Estimated by a model fitted to DFT

Calculations on the O interstitial next to the Be interstitial ($\mathrm{O_{i}}$–$\mathrm{Be_{i}}$) in 4H-SiC [#186] with surrogate hybrid DFT (HSE06) yield a pair binding energy (energy released on pairing) for n-type limit, E$_F$ = E$_c$ of 0.86 eV.

With surrogate hybrid DFT (HSE06), we obtain for the N self-interstitial next to a W substitutional on Ga ($\mathrm{N_{i}}$–$\mathrm{W_{Ga}}$) in GaN a pair binding energy (energy released on pairing) for neutral defects of 2.46 eV.